Bear in mind that Ge1 Mo1 S4 has an ML-estimated bulk modulus of 37 gigapascals. In contrast, P21 InSiF7 has an ML-estimated bulk modulus of 18.0 GPa. Recall: the ML-estimated modulus of compression of Cs2TiO4 is 43 GPa. We study CaScCuF7, whose ML-estimated incompressibility is 53 GPa. The ML-estimated modulus of compression of MgSn2(VO5)2 lies near 86 GPa.